Estimated by a model fitted to DFT

[surrogate r²SCAN+rVV10] tetragonal FePt(001) on orthorhombic CaNb2O4(100) (remark: this method failed a lab check: work of separation): work per unit area to separate the interface into two free surfaces = 1.59 J/m2